These calculated values have been blurred a little, so none is exact.

The approximate r²SCAN number for the migration energy in the (0 0 1) plane of Si migration by the interstitial mechanism in InGaAs2 (P-4m2, ordered zinc-blende, charge +2) is about 1.09 eV.
At the approximate HSE level, the migration barrier in all three dimensions for migration of the aluminum interstitial in zinc-blende AsB (1+ charge state) (remark: In r2SCAN a form with the displaced host atom further from the guest, or the host further rearranged, lies up to 0.7 eV below the lowest compact form) is 0.83 eV.
The approximate r²SCAN data give the migration barrier in all three dimensions for Te migration by the vacancy mechanism in SiC (F-43m, 3C, on Si's site, paired with a vacancy of Si, charge 0) (remark: r2SCAN's barrier changed by +0.47 eV from the smaller supercell to the larger, so it may not be converged in the cell's size; The program warned of excitonic_instability at the lowest form or on the highest hop, so an electronic state may not be the lowest; At the highest saddle the closed shell isn't the lowest electronic state) as 5.27 eV.
Q: What is the approximate r²SCAN E_mig along [0 1 0] for Cr migration by the interstitial mechanism in Al2O3 (C2/m, θ-phase, charge +3, unpaired electrons: 3) (remark: r2SCAN's barrier changed by +0.47 eV from the smaller supercell to the larger, so it may not be converged in the cell's size; In r2SCAN a form with the displaced host atom further from the guest, or the host further rearranged, lies up to 0.2 eV below the lowest compact form)? A: about 1.43 eV.
The value we adopt for the approximate r²SCAN migration barrier in all three dimensions of migration of the Si_C–V_C pair in diamond-cubic C (2- charge state) is about 7.55 eV.
For migration of the ruthenium interstitial in α-quartz GeO₂ (2+ charge state, unpaired electrons: 2) (remark: If the spin changes on the way, to 4 unpaired electrons, the barrier in r2SCAN could be as low as 0.44 eV; If the spin changes on the way, to 4 unpaired electrons, the barrier in HSE06 could be as low as 0.42 eV), the E_mig along [0 0 1] at the approximate HSE level of theory is about 0.8 eV.
With approximate r²SCAN, the E_mig along [0 0 1] for migration of the calcium interstitial in β-N₄Si₃ (2+ charge state) is 0.9 eV.
Next is migration of the Sc_Hf–V_Hf pair in polar orthorhombic HfO₂ (5- charge state) (remark: The guest and the vacancy have formal charges of one sign, so they may repel, and be kept together only by the definition; The r2SCAN search in 96 sites also met a path whose top is at only about 2.2 eV), where approximate r²SCAN puts the E_mig along [0 0 1] at about 2.8 eV.
Approximate r²SCAN | Al migration by the vacancy mechanism in Si (Fd-3m, diamond-cubic, on Si's site, paired with a vacancy of Si, charge 0, unpaired electrons: 1) | migration barrier in all three dimensions | 1.7 eV
